Estimates for ideal, clean interfaces

According to ML-estimated r²SCAN+rVV10, Fm-3m Ca(110) on I41/amd Sn(100) has a work of separation of 1.9 J m⁻².
At the ML-estimated r²SCAN+rVV10 level, I4/mmm Sm2O2Te(102) on Fm-3m AgCl(100) shows a work of separation of 0.88 J m⁻².
At the ML-estimated r²SCAN+rVV10 level, Fm-3m Rh(111) on Pm-3m SrHg(111) shows a work of separation of 2.56 J m⁻².
At the ML-estimated r²SCAN+rVV10 level, I4/mmm Pt2Si(112) on P63mc CdSe(11-20) (remark: this method failed a lab check: work of separation) shows a work of separation of 1.04 J m⁻².